Formula	Theory	Remark	Conduction-band offset (second layer minus the first layer) [eV]
Ga0.625Al0.375Sb–Al0.1875Ga0.8125As0.125Sb0.875 heterointerface, coherently strained to (001)-oriented GaAs0.5Sb0.5	ML-HSE06 + SOC	this method failed a lab check	0.0
Al0.5625Ga0.4375As0.8125P0.1875/In0.5Al0.5As on GaAs(001)	ML-HSE06 + SOC	this method failed a lab check	-0.1
MgTe–Zn0.1875Cd0.0625Mg0.75Te heterointerface, coherently strained to (110)-oriented CdTe	ML-HSE06 + SOC	this method failed a lab check	-0.3
Al0.3125Ga0.6875As0.25Sb0.75–InAs heterointerface, coherently strained to (001)-oriented GaSb	ML-HSE06 + SOC	this method failed a lab check	-0.9
GaSb0.5As0.5–In0.25Al0.75As0.5Sb0.5 heterointerface, coherently strained to (001)-oriented GaAs	ML-HSE06 + SOC	this method failed a lab check	-0.1
MgTe0.8125S0.1875–MgTe heterointerface, coherently strained to (001)-oriented CdS0.1875Te0.8125	ML-HSE06 + SOC	this method failed a lab check	0.3
Ga0.9375Al0.0625Sb–In0.375Al0.625As0.875Sb0.125 heterointerface, coherently strained to (001)-oriented InP	ML-HSE06 + SOC	this method failed a lab check	-0.2
InAs/In0.8125Al0.0625Ga0.125As on In0.875Al0.125As(001)	ML-HSE06 + SOC	this method failed a lab check	0.1